Machine-learning estimates for possibly hypothetical materials (not simulated directly):

- NaLaO2 (P63/mmc), at 300 K: ML-DFT (r2SCAN) lattice thermal diffusivity 2.03 mm²/s
- Pt4Mg5Ag2 (P2/m): ML-DFT (r2SCAN) energy width ΔE of the hyperbolic window 0.000 eV
- YPtTiSi2 (I-4m2): ML-DFT (r2SCAN) modulus of elasticity 178 GPa
- SrTi5O11 (Pc), neutral Ti vacancy, Ti-rich: ML-DFT (r2SCAN) energy of formation with atoms fixed at their unrelaxed positions 16.9 eV
- FrHS₂O₆F₂ (C2/c): ML-r2SCAN shifted to the HSE06 gap V-number 87
- Y₅Cu₄Au (P1): ML-DFT (r2SCAN) avg. Im ε_inter for λ from 800 to 2500 nm 44.0
- Pt5AgGe (P4/mmm): ML-DFT (r2SCAN) transverse acoustic velocity 1.83 km/s
- C16H39NaO6Sn3 (R3): ML-r2SCAN+rVV10 shifted to the HSE06 gap refractive index at a wavelength of 589 nm 1.66